Estimates, from a fitted model

# ML-estimated stiffness coefficient C11 [GPa]; ML-estimated Young's modulus [GPa]; ML-estimated characteristic Debye temperature [K]; ML-estimated heat of formation [eV/atom]
RbMnCl3: 44.1 30 216 -1.93
Sr5As3F: 92 71 263 -1.75
O0.8Si0.2: 51 35 346 -1.62
Zn2GeMoC: 252 200 378 -0.07
HfNiPd (space group Fd-3m): 238 180 282 -0.64
La2Ga8Sn: 108 90 279 -0.50
PF3 (space group R-3): 8.5 9 159 -2.44
Re0.4Ni0.6: 409 330 416 -0.03